# Learned estimates of DFT results for possibly hypothetical materials (not calculations)

At the ML-r2SCAN level, crystalline W3Lu on ZrO2 (remark: a learned potential made the glass) shows a work per unit area to separate the interface without relaxation of 4.13 J/m2.
At the ML-r2SCAN level, largely disordered LaW on Al2O3, with 4.5 O/nm² at the interface (remark: a learned potential made the glass) shows a work per unit area to separate the interface without relaxation of 3.02 J/m2.